Neural-network predictions for possibly hypothetical materials (not simulated directly).

compound, symmetry, system, theory, result
Ta3Mn2Sr, P6/mmm, (20-21)-oriented surface, ML-RPBE, CO adsorption energy (RPBE) -2.50 eV
GaIrMg, Pnma, (100)-oriented surface, ML-r2SCAN, E_ads of CO (r2SCAN) -1.57 eV
Au3B, Cmcm, (010)-oriented surface, ML-r2SCAN, DFT-r2SCAN adsorption energy of atomic hydrogen 0.05 eV
AlMnMo6, Pm-3, (100)-oriented surface, "ML-BEEF-vdW, on RPBE's structures", BEEF-vdW adsorption energy of CO -1.89 eV
Tl3Er9C2N, Cmmm, (010)-oriented surface, ML-RPBE, CO adsorption energy (RPBE) -1.89 eV
Cu2CdTiTe4, I-42m, (110) surface, an ML model of the study of adsorption in HSE06+D4 (starting from r2SCAN+rVV10's structures), E_ads of CO (HSE06+D4) -0.95 eV
Pt3Ti2Sc, Immm, (010)-oriented surface, ML-RPBE, RPBE adsorption energy of O -1.87 eV
Pd6ScSi, Cmmm, (010)-oriented surface, ML-r2SCAN, DFT-r2SCAN adsorption energy of atomic hydrogen -0.38 eV
Sr3CaPo4, Cmmm, (110) surface, ML-RPBE, RPBE adsorption energy of H 1.10 eV
ordered Mg0.75Zn0.25Se, P-43m, (211)-oriented surface, an ML model of the study of adsorption in HSE06+D4 (starting from r2SCAN's structures), E_ads of CO (HSE06+D4) -0.59 eV
Al3Ga4PdLa2, P-4m2, (112)-oriented surface, ML-RPBE, RPBE adsorption energy of H -0.21 eV
AuReTa6, P4/mmm, (001)-oriented surface, an ML model of the study of adsorption in HSE06 (starting from r2SCAN's structures), E_ads of H2O (HSE06) -0.77 eV
InCuNiNb, F-43m, (331)-oriented surface, ML-RPBE, RPBE adsorption energy of O -1.30 eV
Nb15Ga2Co4Mo12Rh, P1, (010) surface, an ML model of the study of adsorption in HSE06 (starting from r2SCAN's structures), adsorption energy E_ads of O at the HSE06 level -2.19 eV
Cu7Sb, P21/m, (10-1)-oriented surface, ML-RPBE, RPBE adsorption energy of N 1.15 eV
Sr4P8IrRh7, C2/m, (001) surface, an ML model of the study of adsorption in HSE06+D4 (starting from r2SCAN+rVV10's structures), HSE06+D4 adsorption energy of oxygen -0.69 eV
Pt2Cr, Immm, (101)-oriented surface, ML-r2SCAN, DFT-r2SCAN adsorption energy of atomic oxygen -0.45 eV
Ti5Ga3N, P63/mcm, (11-22) surface, ML-RPBE, RPBE adsorption energy of H -1.01 eV
Pd3Sb, Pm-3n, (110) surface, an ML model of the study of adsorption in HSE06 (starting from r2SCAN+rVV10's structures), adsorption energy E_ads of O at the HSE06 level 1.70 eV
Ga2S3, Cc, (010)-oriented surface, ML-RPBE, RPBE adsorption energy of H 0.55 eV
InNiSc2, Pmn21, (010)-oriented surface, an ML model of the study of adsorption in HSE06 (starting from r2SCAN's structures), adsorption energy E_ads of H at the HSE06 level -1.04 eV
Na2Cr2Sn3Ge8S18, P21/c, (102) surface, an ML model of the study of adsorption in HSE06+D4 (starting from r2SCAN+rVV10's structures), HSE06+D4 adsorption energy of oxygen 0.75 eV
ZnCr2O, P63/mmc, (0001)-oriented surface, ML-RPBE, RPBE adsorption energy of N -1.10 eV
MgBeH3, Pm-3m, (110) surface, an ML model of the study of adsorption in HSE06 (starting from r2SCAN's structures), E_ads of CO (HSE06) -0.52 eV
ScRh4Si2, P42/mnm, (201) surface, ML-RPBE, RPBE adsorption energy of H -0.60 eV
HgSrTe2, P3m1, (11-20)-oriented surface, an ML model of the study of adsorption in HSE06+D4 (starting from r2SCAN+rVV10's structures), E_ads of CO (HSE06+D4) -0.39 eV
Nb4Si, P4/nbm, (001)-oriented surface, ML-RPBE, RPBE adsorption energy of O -2.09 eV
MnZr2Ge, P21/m, (001)-oriented surface, an ML model of the study of adsorption in HSE06+D4 (starting from r2SCAN's structures), HSE06+D4 adsorption energy of oxygen -2.63 eV
Ni2Mn4Yb3F3, C2/m, (100)-oriented surface, an ML model of the study of adsorption in HSE06+D4 (starting from r2SCAN's structures), HSE06+D4 adsorption energy of sulfur -2.45 eV
Al3In3GaBSb8, Cmm2, (001) surface, ML-RPBE, RPBE adsorption energy of N 0.52 eV
Co2Ca2O, P63/mmc, (10-10)-oriented surface, ML-r2SCAN, DFT-r2SCAN adsorption energy of atomic hydrogen -0.66 eV
Hf2AsSe, P63/mmc, (10-12)-oriented surface, ML-RPBE, RPBE adsorption energy of H -0.90 eV